Output of a DFT surrogate for materials that may not exist (not first-principles results):

When TiS (space group Pnma) is calculated with ML-r²SCAN, the formation energy from the elements is -1.61 eV per atom. We ran ML-r²SCAN on Pt3Mg/amorphous HfSiO4 (remark: a learned potential made the glass; this method failed a lab check) and found that its effective work function (EWF) is 4.56 eV. We ran ML-r²SCAN on intermetallic Ta2Ti3Sn3 (space group I4/m, tetragonal) and found that its K0 is 132 GPa. We ran ML-r²SCAN on Fe0.74B0.14Si0.12 metallic glass (remark: a learned potential made the glass) and found that its volumetric mass density is 7.03 g/cm3. When antimony incorporated on the lead sublattice in CaPbF6 (calcium lead fluoride) (space group Fm-3m, cubic) is calculated with ML-HSE (remark: further charges may be stable), the (+1/0) CTL above the VBM is 4.96 eV. When a neutral zinc vacancy in ZnSiP2 (space group I-42d, tetragonal) (Zn-rich limit) is calculated with ML-r²SCAN, the formation enthalpy is 3.55 eV. When a-In0.58Si0.18Ge0.14W0.1O1.81 is calculated with ML-r2SCAN+rVV10 (remark: a learned potential made the glass), the volumetric mass density is 5.76 g/cm3. We ran ML-HSE on the (111) surface of MgMoO4 (space group P2/c) (from the bulk band edges) and found that its valence band maximum below the vacuum level is 8.82 eV. When the (11-24) surface plane of intermetallic MgPd2In2 (space group P-3m1, trigonal) is calculated with ML-r²SCAN, the surface formation energy is 1.09 J/m^2. We ran ML-r2SCAN+rVV10 on Hf6Ga3Ge6SiS2 (space group I-4m2) and found that its G is 89 GPa. We ran ML-GGA-PBEsol on GaBeMn2HfSiH2 (space group P4/nmm, tetragonal) and found that its K0 is 166 GPa. When ScGaCu3SiRu (space group P-4m2, tetragonal) is calculated with ML-r²SCAN (remark: without LO-TO splitting), the highest-frequency Γ mode without LO–TO splitting is 345 cm-1. We ran ML-r²SCAN on TiPoO4 (space group I4_1/a, tetragonal) and found that its G is 55 GPa. We ran ML-r²SCAN on a-Si0.49Al0.41Ca0.1O1.7 (remark: a learned potential made the glass) and found that its ε(0) is 6.11. We ran ML-r²SCAN on Mn2Ni9Sb3Pd20 (space group P6_3/mmc, hexagonal) and found that its plasma energy ħω_p is 3.27 eV. When the AlP(100)/NaErS2(10-14) heterojunction is calculated with ML-r2SCAN+rVV10 with HSE06 band edges (remark: 4f levels left out), the valence band offset of the film with respect to the substrate is 1.19 eV. When In3Sc/amorphous HfO2 is calculated with ML-r²SCAN (remark: a learned potential made the glass), the unrelaxed W_sep is 1.71 J/m^2. We ran ML-r²SCAN on ordered Sr1.5Ca1.5YRhO6 (space group P-1, triclinic) and found that its high-frequency relative permittivity is 4.50. When a-Al0.46Zr0.3Hf0.24O1.77 is calculated with ML-r²SCAN (remark: a learned potential made the glass), the ε(0) is 15.8. We ran ML-r²SCAN on fluorite-type RhH2 and found that its r2SCAN plasma frequency is 7.20 eV. We ran ML-r2SCAN+rVV10 with HSE06 band edges on TiB(001) deposited on hexagonal CdS(11-20) (remark: this method failed a lab check) and found that its Schottky barrier height for electrons is -0.03 eV. When Ac5SiGe2N (space group P4_2/mmc, tetragonal) is calculated with ML-TASK, the estimated Eg is 0.00 eV. We ran ML-r²SCAN on the (114) surface of CaSb2C2F4 (space group I4/mmm) and found that its valence band maximum below the vacuum level is 5.34 eV. We ran ML-r2SCAN with HSE06's shift on a-Se0.47Ca0.32Sn0.21 (remark: a learned potential made the glass; this method failed a lab check) and found that its estimated optical band gap Eg from the Tauc plot is 1.63 eV.